Estimates, from a fitted model

For each compound: ML-estimated elastic constant C33 [GPa]; ML-estimated formation enthalpy [eV/atom]; ML-estimated melting temperature T_m [K]; ML-estimated Debye temperature [K]; ML-estimated Young's modulus [GPa]
B2 C1 Fe2 La1 is 250 -0.41 1820 512 223
ErOF is 233 -4.23 2379 402 192
ErSbO4 [I41/amd] is 310 -2.68 2112 401 163
Fe3 Sb2 is 130 -0.04 1232 275 102
rhombohedral F6 Pd1 Ru1 [R-3] is 72 -1.74 744 253 43.7
C2 Mg1 Ni1 O6 is 156 -1.90 1369 659 174
F21 Gd2 Rh5 is 86 -2.48 1007 290 65
Cd5 F1 O12 P3 is 170 -2.16 1529 378 92
Sn2Ti is 216 -0.34 1323 309 138
As2 Ni1 O9 Tb2 is 227 -2.46 1785 426 144
TiTl5F9 is 46.1 -2.41 716 155 28.6
LiP3 is 54 -0.35 926 382 49.3
Ag1 Cu2 is 155 0.03 1191 280 106
Fe1 Nb1 O2 is 310 -2.00 1842 445 190
B2 C1 Ho1 Rh2 is 321 -0.62 2016 352 168
Nb5P3.25Sb0.75Pd4 is 278 -0.72 1684 304 194
As2 Ge1 O7 is 167 -1.56 1243 480 136
Br8 Cl2 Hg5 is 31.7 -0.63 509 102 16.2
Ba2 Ca2 O1 P2 is 98 -1.82 1692 290 81
V0.94Mo0.06N2 is 362 -0.60 1656 647 231
hexagonal Ge3 P4 [P63/m] is 110 -0.08 1075 348 78
Gd0.25Y0.75 is 71 -0.09 1572 211 59
O4 Pt1 Ru1 is 562 -0.86 1558 447 236
MoN0.9Ge0.1 is 589 -0.43 2003 546 387